{"formula": "orthorhombic ordered Li1.5Cs0.5O", "sg": "No. 62", "xc": "ML-r2SCAN meta-GGA", "Young's modulus [GPa]": 59}
{"formula": "orthorhombic AlCaZn4", "sg": "No. 65", "xc": "ML-r2SCAN meta-GGA", "mean sound speed [km/s]": 3.15}